Throughout this document, values are a machine-learned model's estimates of what the named functional would produce, not calculations or measurements. Some random noise has been added.

For the binding energy (positive if they attract) (between neutral defects) of the B_i–B_In pair in CuAu-I ordered In0.5Ga0.5As (P-4m2, no. 115, alloy with ordered site occupancy), ML-HSE06 yields 2.12 eV.
ML-HSE06 total cluster binding energy for a single AlMg2V defect in diamond cubic Si (Fd-3m) (remark: all defects neutral): about 4.7 eV.
Based on ML-r2SCAN, the segregation energy (dopant energy at the best interface site minus that inside the semiconductor) for S substituting for Si at the PtGe2/Si(001) interface (remark: an idealized interface) is estimated at -2.84 eV.
Applied to a film of Ir(001) on β-gallia-structured Ga2O3(100) with 1.0e15 atoms/cm² of O at the interface (remark: this method failed a lab check: a work of adhesion's change between two substrates), ML-r2SCAN+rVV10 gives the relaxed interfacial work of separation as 0.5 J/m2.
Going by ML-HSE06, the complex binding energy (neutral defects, positive = bound) for interstitial Au next to interstitial B in diamond-cubic Ge (Fd-3m) should be 1.6 eV.
In the case of Zn substituting for Si adjacent to W in an interstitial position in zincblende Si0.5Ge0.5 (F-43m, an ordered alloy), the binding energy (positive if they attract) (between neutral defects) from ML-HSE06 is 1.6 eV.
Entry for Cl at an interstitial site paired with Sc at an interstitial site (Clᵢ–Scᵢ) in diamond cubic Si: ML-HSE06 complex binding energy (energy released on pairing) for neutral defects = 1.1 eV.
Within ML-HSE06, the E_bind for neutral defects (positive = bound) for the complex formed by tellurium substituting for oxygen and fluorine substituting for oxygen in wurtzite BeO comes to -0.27 eV.
We consider a molybdenum vacancy adjacent to manganese on the molybdenum site (VMo–MnMo) in molybdenite (MoS2) (P63/mmc), for which the ML-HSE06 binding energy (positive if they attract) (between neutral defects) is 0.7 eV.
Q: What is the ML-r2SCAN interface segregation energy (lowest-energy interface site minus semiconductor bulk site) for interstitial Na located at the Si(111)/Lu3Si5 boundary (remark: an idealized interface)? A: -0.1 eV.
The ML-HSE06 functional places the binding energy E_b (neutral pair from neutral constituents, > 0 is attractive) for a vacancy of Cu next to interstitial Al in Cu2O (Pn-3m) at 3.5 eV.
ML-r2SCAN+rVV10 relaxed work of adhesion for Sc(0001)/Si2N2O(110) with 13.9 atoms of N per square nanometre between film and substrate (remark: this method failed its lab check): 1.9 J/m2.
At the ML-r2SCAN+rVV10 level, the relaxed work of separation (impurity left on the energetically preferred surface) for the Au(001)/VB(111) junction incorporating an amount of B equivalent to 0.67 ML (remark: this method has passed no lab check, and failed one on pairs that react) is 2.88 J/m2.
System: P on Si's site next to interstitial Co in diamond cubic Si (Fd-3m); functional: ML-HSE06; E_bind (neutral defects, isolated defects minus complex): about 0.79 eV.
Within ML-HSE06, the binding energy for neutral defects (positive means attraction) for bromine at the oxygen position complexed with the sodium interstitial in rock-salt MgO comes to about -0.1 eV.
Entry for the (Ca_Si + Zrᵢ) complex in Si: ML-HSE06 pair binding energy (energy cost of separating the pair) for neutral defects = 2.9 eV.
Modelling the Ag_i defect at the plane of contact between CaGe and Si(001) (remark: an idealized interface) with ML-r2SCAN, one finds that the interfacial segregation energy (energy at the preferred interface site, taking the semiconductor interior as zero) is -1.50 eV.
What does ML-r2SCAN give for the segregation energy (best interface site versus semiconductor bulk, negative values favour pile-up) of S on a host lattice site located at the Si(001)/amorphous Al2Hf2O7 boundary (remark: an idealized interface; a learned potential made the glass)? -1.4 eV.
